Estimated by a model fitted to DFT

Compound  Theory  Remark  W_sep [J/m^2]
P63/mmc Nb2GaC(0001) on Fm-3m ScN(100)  ML-estimated r2SCAN+rVV10  this method failed a lab check: work of separation  2.4